A fitted model's guesses for possibly hypothetical materials (not calculations)

formula & functional & remark & static dielectric constant \\
\hline
a-P17S57Sb26 & ML-r2SCAN & a learned potential made the glass & 15.8 \\
a-B0.72Mg0.19Si0.09O1.45 & ML-r2SCAN & a learned potential made the glass & 4.68 \\
a-Y0.46Zr0.39Al0.15O1.695 & ML-r2SCAN & a learned potential made the glass & 19.4 \\
a-Ge7S57Sb18Se18 & ML-r2SCAN & a learned potential made the glass & 11.7 \\
amorphous Zn79Co21 oxynitride with 40% N & ML-r2SCAN & a learned potential made the glass & 14.5 \\
a-Sn0.69In0.18Hf0.07Si0.06O1.91 & ML-r2SCAN & a learned potential made the glass & 14.6 \\
amorphous Zn75Hf15Ge10 oxide & ML-r2SCAN & a learned potential made the glass & 13.7 \\
a-Si0.56Mg0.44OxNy (N/(N+O) = 0.39) & ML-r2SCAN & a learned potential made the glass & 8.6 \\
a-Ta0.67Hf0.17Al0.16O2.255 & ML-r2SCAN & a learned potential made the glass & 16.1 \\
a-Zr0.49P0.36Al0.15O2.105 & ML-r2SCAN & a learned potential made the glass & 11.4 \\
a-Hf0.6Zr0.34La0.06OxNy (N/(N+O) = 0.15) & ML-r2SCAN & a learned potential made the glass & 23.0 \\
amorphous Al86N8B6 at 2.483 g/cm³ & ML-r2SCAN & a learned potential made the glass & 17.0 \\